Estimated by a model fitted to DFT

P4mm BaTiO3(100) on I-4 ZnIn2Se4(100) | estimated r²SCAN+rVV10 | W_sep: 0.4 J m-2
hexagonal CuAlO₂ (101̄0)/orthorhombic CaZrO₃ (010) stack | estimated r²SCAN+rVV10 | W_sep: 1.1 J m-2
P-4m2 Ga2AsP(100) [zincblende (110)] on Pm-3m RbAu(110) | estimated r²SCAN+rVV10 | W_sep: 0.8 J m-2
bcc K (110)/D88 Ti₅Si₃ (101̄1) stack | estimated r²SCAN+rVV10 | W_sep: 0.9 J m-2
MoSi2-type TaNi₂ (112)/CaCu5-type ThIr₅ (0001) stack | estimated r²SCAN+rVV10 | W_sep: 6.2 J m-2
hexagonal SrIn₂P₂ (0001)/tetragonal Ba₂HfS₄ (001) stack | estimated r²SCAN+rVV10 | W_sep: 0.9 J m-2
Pm-3n Mo3Ga(100) on P42/mnm TaO2(100) | estimated r²SCAN+rVV10 | W_sep: 2.6 J m-2
tetragonal Cu₂ZnGeS₄ (001)/rock-salt CdO (100) stack | estimated r²SCAN+rVV10 | W_sep: 0.8 J m-2
Ir (001)/V-terminated V₃Si (111) interface | estimated r²SCAN+rVV10 (remark: this method has passed no lab check, and failed one on pairs that react) | W_sep: 6.1 J m-2
tetragonal MnO₂ (101)/orthorhombic AlInN₂ (010) [wurtzite (10-10)] stack | estimated r²SCAN+rVV10 | W_sep: 1.7 J m-2
trigonal Ag₂BaS₂ (0001)/orthorhombic MoO₃ (100) stack | estimated r²SCAN+rVV10 | W_sep: 0.4 J m-2
I4/mmm Dy2O2Te(103) on R3m GeTe(11-20) | estimated r²SCAN+rVV10 | W_sep: 0.6 J m-2
cubic CoSi₂ (111)/orthorhombic Na₂PtO₂ (010) stack | estimated r²SCAN+rVV10 (remark: this method failed a lab check: work of separation) | W_sep: 1.4 J m-2
tetragonal MoSi₂ (110)/CsCl-type PrHg (100) stack | estimated r²SCAN+rVV10 | W_sep: 2.9 J m-2
Fm-3m TaC(100) on P4/nmm CaHCl(001) | estimated r²SCAN+rVV10 (remark: this method failed a lab check: work of separation) | W_sep: 0.4 J m-2
cubic ScPt (110)/cubic Li₂AgSb (110) stack | estimated r²SCAN+rVV10 (remark: this method failed a lab check: work of separation) | W_sep: 1.8 J m-2
CsCl-type ThTe (111)/cubic ZrRu (111) stack | estimated r²SCAN+rVV10 | W_sep: 3.8 J m-2
P-3m1 PdTe2(0001) on Pbcn W2C(101) | estimated r²SCAN+rVV10 | W_sep: 2.7 J m-2
cubic NiMnSb (111)/cubic Nb₃Ge (111) stack | estimated r²SCAN+rVV10 | W_sep: 3.7 J m-2
tetragonal W₅Si₃ (100)/cubic ZrRu (100) stack | estimated r²SCAN+rVV10 | W_sep: 3.7 J m-2
hexagonal ZrNi₃ (0001)/CsCl-type NdZn (110) stack | estimated r²SCAN+rVV10 | W_sep: 2.9 J m-2
P4/mmm MnPt(110) on Cmcm TaB(111) | estimated r²SCAN+rVV10 | W_sep: 4 J m-2
R32 Ni3Se2(11-20) on P4/mmm FePd(101) | estimated r²SCAN+rVV10 | W_sep: 3 J m-2
tetragonal Mo₃B₂ (201)/cubic Sc₃InN (110) stack | estimated r²SCAN+rVV10 | W_sep: 3.1 J m-2